Surrogate-model predictions

formula & system & theory & result \\
\hline
wurtzite GaN & Ga vacancy beside Y in place of one Ga atom & ML-HSE06 & binding energy associated with Y_Ga(0) + v_Ga(-1) → Y_Ga–v_Ga(-1) 0.53 eV \\
litharge-type SnO & C on O's site next to Ga on Sn's site & ML-HSE06 & energy released by the reaction C_O(0) + Ga_Sn(-1) → C_O–Ga_Sn(-1) 0.26 eV \\
monoclinic HfO2 & substitutional F on the O site as a nearest neighbour of the P_O substitutional defect & surrogate HSE06 & pair binding energy for a Fermi level at the host's own trapped hole's level -1.3 eV \\
4H-SiC & In on C's site next to interstitial Cl & ML-estimated HSE06 & pair binding energy for a Fermi level at mid-gap 1.11 eV \\